Approximate values from a learned model for possibly hypothetical materials (not first-principles results)

ML-r2SCAN with hybrid band edges run on film of Ba0.7B0.3O1.59N0.18 on GaN (remark: a learned potential made the glass; this method failed a lab check) finished: electron tunneling barrier = 1.45 eV